| Crystal | Symmetry | Method | Result |
|---|---|---|---|
| BaNaTiB8O15 | P-1, no. 2 | ML-r²SCAN, quasi-harmonic to first order | average linear CTE at 300 K (r2SCAN) 9.3 10⁻⁶/K |
| B10Te2S3O30 | P21/c, no. 14 | ML-DFT (r2SCAN) | mean linear CTE at 300 K 9.3 10⁻⁶/K |
| C12H22N4 | P-1, no. 2 | ML-DFT (r2SCAN) | mean linear CTE at 300 K 27.0 10⁻⁶/K |
| Sn7SiO16 | Immm, no. 71 | ML-DFT (r2SCAN) | mean linear CTE at 300 K 4.4 10⁻⁶/K |
| Zr6Sc2Cr3FePd36 | I4mm | ML-DFT (r2SCAN) | mean linear CTE at 300 K 10.9 10⁻⁶/K |
| HfTi13GaC3 | P-4, no. 81 | ML-r²SCAN, quasi-harmonic to first order | average linear CTE at 300 K (r2SCAN) 6.7 10⁻⁶/K |
| Ti3BN2 | Cmcm, no. 63 | ML-r²SCAN, quasi-harmonic to first order | average linear CTE at 300 K (r2SCAN) 6.6 10⁻⁶/K |
| LaYMn2Se4 | C2/m, no. 12 | ML-r²SCAN, quasi-harmonic to first order | average linear CTE at 300 K (r2SCAN) 13.6 10⁻⁶/K |